Surrogate-model predictions

Compound, Method, Remark, Work of separation W_sep [J/m2]
I4/mcm Ta2Ni(110) on P42/mnm SnO2(101), estimated r2SCAN+rVV10, this method failed a lab check: work of separation, 4.72
F-43m AgI(111)A/Fm-3m Be2C(111) interface, estimated r2SCAN+rVV10, -, 0.45
Pnma Li3PO4(101)/Pnma SrHfO3(010) interface, estimated r2SCAN+rVV10, -, 1.28
Pmn2_1 AgCd2GaS4(100)/Pa-3 MgTe2(110) interface, estimated r2SCAN+rVV10, -, 0.64
Pm-3m YZn(110)/Fm-3m LiH(100) interface, estimated r2SCAN+rVV10, this method failed a lab check: work of separation, 0.7
Pm-3m AuZn(100) on P63/mmc AuSn(0001), estimated r2SCAN+rVV10, -, 2.27
R-3 CaSnO3(10-14)/Pm-3m SrTiO3(110) interface, estimated r2SCAN+rVV10, -, 1.83
P6/mmm LaZn5(0001)/P-31m Ta2N(0001) interface, estimated r2SCAN+rVV10, -, 4.43